Approximate values: calculated results with some random noise added.

Next is Al on Zr's site next to Al on Zr's site in monoclinic ZrO2 (P21/c), where approximate HSE06 puts the binding energy of the complex (neutral defects, energy cost of separating the pair) at about 2.2 eV.
Within approximate HSE06, the binding energy of the complex (neutral defects, energy cost of separating the pair) for the Te(As)–V(As) complex in zinc-blende gallium monoarsenide (remark: the host may rearrange around Te_As–v_As(0); Te_As–v_As can rearrange into a lower defect; v_As can rearrange into a lower defect) comes to 1.2 eV.
The approximate HSE06 binding energy of the complex (neutral defects, energy cost of separating the pair) for Hf on Al's site next to Sc on Al's site in wurtzite AlN (P63mc) is about 0.16 eV.
If you need the binding energy of the complex (neutral defects, energy cost of separating the pair) for the Sc(Ga)–H(i) complex in wurtzite gallium mononitride, approximate HSE06 gives about 0.9 eV.
Our approximate HSE06 estimate of the binding energy of the complex (neutral defects, energy cost of separating the pair) for the La(Hf)–Y(Hf) complex in hafnon (hafnium(IV) silicate) is about 0.88 eV.
The binding energy of the complex (neutral defects, energy cost of separating the pair) that approximate HSE06 assigns to the S(As)–Sn(Ga) complex in zinc-blende gallium monoarsenide is 0.60 eV.
For Hf on Ge's site next to Y on Ge's site in alpha-quartz GeO2 (P3121) (remark: Hf_Ge–Y_Ge(0) is lower with its parts further apart; Y_Ge can rearrange into a lower defect), we find the approximate HSE06 binding energy of the complex (neutral defects, energy cost of separating the pair) to be about 0.3 eV.
